# A fitted model's guesses

When K7Sr3As2Rh7Se7S13 [C2/c] is calculated with ML-r2SCAN meta-GGA, the r2SCAN gap without the coupling is 1.1 eV.